Task: estimate the ML-r2SCAN result for Te3AsAu3Se5 (Cm).
Answer: vibrational free energy F_vib at T = 1000 K -513 meV per atom

Task: estimate the ML-r²SCAN+rVV10 result for HgSnSbAs (Pmmm).
Answer: vibrational free energy F_vib at T = 1000 K -552 meV per atom

Q: What does ML-r²SCAN+U give for rhombohedral RhCsO2 (R-3)?
A: The vibrational free energy F_vib at T = 1000 K is -297 meV per atom.

Q: What does ML-r²SCAN+U give for orthorhombic perovskite VScO3?
A: The vibrational free energy F_vib at T = 1000 K is -184 meV per atom.

Q: What does ML-r2SCAN give for orthorhombic MgCuO2 (Cmme)?
A: The vibrational free energy F_vib at T = 1000 K is -204 meV per atom.

Q: What does ML-r2SCAN give for Ba4Y2RuO9 (P1)?
A: The vibrational free energy F_vib at T = 1000 K is -306 meV per atom.

Q: What does ML-r²SCAN+rVV10 give for tetragonal In2Te2S (I41md)?
A: The vibrational free energy F_vib at T = 1000 K is -509 meV per atom.

Q: What does ML-r²SCAN+rVV10 give for monoclinic HfPdTl2S4 (C2/c)?
A: The vibrational free energy F_vib at T = 1000 K is -455 meV per atom.

Q: What does ML-r2SCAN give for RbHg2(OH)3 (P21/m)?
A: The vibrational free energy F_vib at T = 1000 K is -215 meV per atom.

Task: estimate the ML-r²SCAN+U result for orthorhombic V2I3F (Imma).
Answer: vibrational free energy F_vib at T = 1000 K -454 meV per atom

Task: estimate the ML-r²SCAN+U result for tetragonal GdLiP2O7 (I4/m).
Answer: vibrational free energy F_vib at T = 1000 K -147 meV per atom

Q: What does ML-r2SCAN give for HgBe4Te4S (R3m)?
A: The vibrational free energy F_vib at T = 1000 K is -339 meV per atom.

Q: What does ML-r2SCAN give for monoclinic Eu2CN2Br2 (C2/m)?
A: The vibrational free energy F_vib at T = 1000 K is -348 meV per atom.

Task: estimate the ML-r2SCAN result for cubic Cr2ZnS4 (Fd-3m).
Answer: vibrational free energy F_vib at T = 1000 K -285 meV per atom

Task: estimate the ML-r2SCAN result for Ca5Ga6O14 (Cmc21).
Answer: vibrational free energy F_vib at T = 1000 K -224 meV per atom

Q: What does ML-r2SCAN give for NaCu3S2 (Fd-3m)?
A: The vibrational free energy F_vib at T = 1000 K is -430 meV per atom.

Task: estimate the ML-r2SCAN result for tetragonal AuCu2Pd9 (P4/mmm).
Answer: vibrational free energy F_vib at T = 1000 K -429 meV per atom

Q: What does ML-r2SCAN give for tetragonal Fe3La2Si (I4/mmm)?
A: The vibrational free energy F_vib at T = 1000 K is -419 meV per atom.

Q: What does ML-r2SCAN give for monoclinic TiZnCu2Te3S (Cm)?
A: The vibrational free energy F_vib at T = 1000 K is -435 meV per atom.

Task: estimate the ML-r2SCAN result for tetragonal ZnK2As2O7 (P42/mnm).
Answer: vibrational free energy F_vib at T = 1000 K -259 meV per atom

Task: estimate the ML-r²SCAN+U result for Y6HfZr2Co3O18 (P21/c).
Answer: vibrational free energy F_vib at T = 1000 K -236 meV per atom

Task: estimate the ML-r2SCAN result for monoclinic Li3BN2.
Answer: vibrational free energy F_vib at T = 1000 K -127 meV per atom

Task: estimate the ML-r2SCAN result for cubic BiRhTa (F-43m).
Answer: vibrational free energy F_vib at T = 1000 K -476 meV per atom

Task: estimate the ML-r²SCAN+rVV10 result for monoclinic Ac4N2Te2Se (C2/m).
Answer: vibrational free energy F_vib at T = 1000 K -448 meV per atom

Task: estimate the ML-r²SCAN+rVV10 result for orthorhombic MgErCsTe3 (Cmcm).
Answer: vibrational free energy F_vib at T = 1000 K -529 meV per atom

Q: What does ML-r2SCAN give for monoclinic OsSr4O7 (P21)?
A: The vibrational free energy F_vib at T = 1000 K is -288 meV per atom.

Q: What does ML-r²SCAN+rVV10 give for orthorhombic Al3SbTe3 (Amm2)?
A: The vibrational free energy F_vib at T = 1000 K is -423 meV per atom.

Task: estimate the ML-r2SCAN result for tetragonal TiGe3 (I-4).
Answer: vibrational free energy F_vib at T = 1000 K -372 meV per atom

Task: estimate the ML-r2SCAN result for damiaoite (In2Pt).
Answer: vibrational free energy F_vib at T = 1000 K -496 meV per atom

Q: What does ML-r²SCAN+rVV10 give for orthorhombic GaDy3Se2 (Immm)?
A: The vibrational free energy F_vib at T = 1000 K is -451 meV per atom.

Q: What does ML-r²SCAN+rVV10 give for CuCrHfS4 (P2)?
A: The vibrational free energy F_vib at T = 1000 K is -335 meV per atom.

Q: What does ML-r2SCAN give for Na2YB6H19 (P21/m)?
A: The vibrational free energy F_vib at T = 1000 K is 21 meV per atom.